Estimates, from a fitted model

Columns: ML-estimated band gap E_g [eV]; ML-estimated hardness [GPa]
Cu0.96Al0.04In0.96Te2, 1.0 1.86
MnF0.8I1.2NCl2, 2.6 1.14
In0.2Ga0.8P, 2.2 7.7
AgBr0.8Cl0.2, 2.6 0.118
Ga0.4Al1.6O3, 7.5 18.2
Ag0.034Cu0.646Ga0.64Ge0.35S2, 2.3 4.42
ErKAs2S6, 2.2 1.55
HfHgO4Sr, 3.5 5.5
BiF0.25H4.75 (I4/m), 3.4 1.10
CsY2IF8, 4.3 2.67
K3Ga3Sn7S20, 2.6 2.20
In0.062Sb0.97Ga0.938As0.03, 0.64 4.08
AuI0.92F0.08, 2.1 0.53
Dy4Se3S4, 1.6 2.95
Na3K3P2Se8, 2.7 0.93
NbErO4, 5.0 5.5